Estimated by a model fitted to DFT

Compound & Theory & Remark & W_sep [J/m²] \\
\hline
cubic PdGa(110) deposited on orthorhombic divanadium carbide (010) & surrogate r2SCAN+rVV10 & - & 3.6 \\
tetragonal dihafnium silicide (001) deposited on tetragonal zinc fluoride (100) & surrogate r2SCAN+rVV10 & this method failed a lab check: work of separation & 2.7 \\
cubic scandium dodecaboride (111) deposited on tetragonal CuAu(110) & surrogate r2SCAN+rVV10 & - & 3.4 \\
P4/nmm SrHCl(001) on C2/m BiSe2(100) & surrogate r2SCAN+rVV10 & - & 0.4 \\
orthorhombic ruthenium diphosphide (010) deposited on tetragonal Ba2TiSi2O8(100) & surrogate r2SCAN+rVV10 & - & 1 \\
tetragonal ruthenium dioxide (110) deposited on cubic tantalum(110) & surrogate r2SCAN+rVV10 & - & 5 \\
I41/amd CaCrO4(100) on Fm-3m Li3Sb(110) & surrogate r2SCAN+rVV10 & - & 1.4 \\
cubic copper(111) deposited on hexagonal molybdenum phosphide (10-11) & surrogate r2SCAN+rVV10 & - & 3.3 \\
monoclinic tricalcium tungstate (001) deposited on cubic magnesium aluminate (100) & surrogate r2SCAN+rVV10 & - & 2.6 \\
gold(111)/Sn-terminated orthorhombic perovskite-structured calcium stannate (010) stack & surrogate r2SCAN+rVV10 & this method failed a lab check: a work of adhesion's change between two substrates & 1.1 \\
I41/amd YSi2(001) on P4/mmm CuAu(001) & surrogate r2SCAN+rVV10 & - & 3.9 \\
cubic V3Ge(100) deposited on cubic Nb3Au(100) & surrogate r2SCAN+rVV10 & - & 4.1 \\